1. orthorhombic SnSr2SeS3 [Ama2], O substituting for S: ML-HSE06 (remark: further charges may be stable) trap level E_t − E_v (1+/0) 0.3 eV
2. trigonal Cd2SrP2 [P-3m1], vacancy on the Sr sublattice: ML-HSE06 (remark: further charges may be stable) trap level E_t − E_v (1+/0) 0.1 eV
3. monoclinic C13H9CoN5O5 [C2/c], Cl substituting for O: ML-r2SCAN with HSE06 band edges (remark: further charges may be stable) trap level E_t − E_v (1+/0) 1.1 eV
4. rhombohedral V6Sc4Ba3K4Si6O38 [R3c], vacancy on the O sublattice: ML-r2SCAN with HSE06 band edges (remark: further charges may be stable) trap level E_t − E_v (1+/0) 4.4 eV
5. rhombohedral Bi2RaLi4 [R-3m], Bi-on-Li antisite defect: ML-r2SCAN+rVV10 with HSE06 band edges (remark: further charges may be stable) trap level E_t − E_v (1+/0) 0.3 eV
6. tetragonal SnCd2SiAs4 [I-4], Ni substituting for Sn: ML-r2SCAN+rVV10 with HSE06 band edges (remark: further charges may be stable) trap level E_t − E_v (1+/0) 0.1 eV
7. ullmannite-type IrBiSe, Br substituting for Se: ML-DD-RSH-CAM (remark: further charges may be stable) trap level E_t − E_v (1+/0) 1.1 eV
8. orthorhombic Ga2InN3 [Cmc2_1], Si substituting for Ga: ML-DD-RSH-CAM (remark: further charges may be stable) trap level E_t − E_v (1+/0) 2.4 eV
9. orthorhombic K2PO2N [Cmcm], N self-interstitial: ML-HSE06 (remark: further charges may be stable) trap level E_t − E_v (1+/0) 1.2 eV
10. cubic In2SrO4 [Fd-3m], In-on-Sr antisite defect: ML-DD-RSH-CAM (remark: further charges may be stable) trap level E_t − E_v (1+/0) 4.6 eV
11. monoclinic TaInO4 [P2/c], Mo substituting for Ta: ML-HSE06 (remark: further charges may be stable) trap level E_t − E_v (1+/0) 3.4 eV
12. orthorhombic CuYBaSe3 [Cmcm], vacancy on the Se sublattice: ML-DD-RSH-CAM (remark: further charges may be stable) trap level E_t − E_v (1+/0) 1.7 eV
13. Mg3V2O8 [R-3m], Ni on O's site: ML-HSE06 (remark: further charges may be stable) trap level E_t − E_v (1+/0) 3.4 eV
14. monoclinic Ti6Li2O13 [C2/m], interstitial H atom: ML-DD-RSH-CAM (remark: further charges may be stable) trap level E_t − E_v (1+/0) 4.6 eV
15. orthorhombic NbAgK2S4 [Cmcm], S self-interstitial: ML-r2SCAN+rVV10 with HSE06 band edges (remark: further charges may be stable) trap level E_t − E_v (1+/0) 0.2 eV
16. monoclinic Ti2Tl2O7 [C2/m], Ti-on-Tl antisite defect: ML-HSE06 (remark: further charges may be stable) trap level E_t − E_v (1+/0) 3.0 eV
17. trigonal Pt2TlSe3 [P-3m1], N substituting for Se: ML-HSE06 (remark: further charges may be stable) trap level E_t − E_v (1+/0) 0.0 eV
18. orthorhombic Ba3AsCl3 [Cmcm], vacancy on the Cl sublattice: ML-HSE06 (remark: further charges may be stable) trap level E_t − E_v (1+/0) 1.4 eV
19. rhombohedral CuFCN [R3m], O substituting for N: ML-r2SCAN with HSE06 band edges (remark: further charges may be stable) trap level E_t − E_v (1+/0) 1.3 eV
20. hexagonal GaSb [P6_3mc], Mo substituting for Sb: ML-HSE06 (remark: further charges may be stable) trap level E_t − E_v (1+/0) 0.0 eV
21. tetragonal CdHgMg2S4 [I-42m], Al substituting for Mg: ML-HSE06 (remark: further charges may be stable) trap level E_t − E_v (1+/0) 2.6 eV
22. Cu2Ga2SeS3 [C2], Cr on Cu's site: ML-DD-RSH-CAM (remark: further charges may be stable) trap level E_t − E_v (1+/0) 1.5 eV
23. tetragonal Au2CaO4 [I4_1/a], F substituting for O: ML-r2SCAN with HSE06 band edges (remark: further charges may be stable) trap level E_t − E_v (1+/0) 2.0 eV
24. monoclinic TiCrZnSe3S [Cm], vanadium substituting for Zn: ML-r2SCAN+rVV10 with HSE06 band edges (remark: further charges may be stable) trap level E_t − E_v (1+/0) 0.6 eV
25. orthorhombic CaBa2As4 [Fdd2], Se substituting for As: ML-r2SCAN+rVV10 with HSE06 band edges (remark: further charges may be stable) trap level E_t − E_v (1+/0) 0.5 eV
26. monoclinic NiGeS3 [C2/m], S-on-Ge antisite defect: ML-r2SCAN+rVV10 with HSE06 band edges (remark: further charges may be stable) trap level E_t − E_v (1+/0) 0.9 eV
27. monoclinic YSi3HSe8 [Pc], vanadium substituting for H: ML-r2SCAN+rVV10 with HSE06 band edges (remark: further charges may be stable) trap level E_t − E_v (1+/0) 0.9 eV
28. tetragonal In3CuP2Te2 [P-4m2], Sn substituting for Cu: ML-HSE06 (remark: further charges may be stable) trap level E_t − E_v (1+/0) 0.8 eV
29. monoclinic TaZrRa2O6 [Cm], Ra-on-Ta antisite defect: ML-DD-RSH-CAM (remark: further charges may be stable) trap level E_t − E_v (1+/0) 0.4 eV
30. orthorhombic SnCa2O4 [Pbam], In substituting for Sn: ML-r2SCAN with HSE06 band edges (remark: further charges may be stable) trap level E_t − E_v (1+/0) 0.7 eV
31. triclinic TiZrCa2Si2O10 [P-1], Ir substituting for Ca: ML-r2SCAN with HSE06 band edges (remark: further charges may be stable) trap level E_t − E_v (1+/0) 2.7 eV
32. cubic PtYSb [F-43m], Se substituting for Sb: ML-r2SCAN with HSE06 band edges (remark: further charges may be stable) trap level E_t − E_v (1+/0) 0.7 eV